Estimates, from a fitted model

ML-estimated E_g [eV]
SnH5CI2.22Br0.78N2 | 1.76
CuSr2As2S8 | 1.81
Cu4Be(GeSe3)2 | 1.22
FeBr3O9 | 2.47
K2BaV0.5Nb1.5Se11 | 1.31
Ca2SnGeB4S11 | 2.55
HoGa0.06Al0.94O3 | 7.56
Mn0.5Ca0.5Se | 2.37
PbAg3Rb10I3Br12 | 3.05
Ag2Ga4Te7 | 1.17
Tb0.94Pr0.06Br3 [R-3] | 4.60
Lu2SrO4 | 5.36
RbSiInSe4 | 2.64
Pb0.8Sn0.2Se0.9Te0.1 | 0.10
Ba0.7Ca0.3PtF6 | 3.39
GdAl3Te6 | 1.44
Rb0.03Cs0.97AlBr4 | 5.85
RbBiSe2O6 | 3.60
GdBaRbO3 | 4.85
CoI3O9 | 3.08
Te3P | 1.03
AgSmBaSe3 | 2.04
InP0.89Sb0.11 | 1.09
FeSc2Rb3C6O9 | 2.68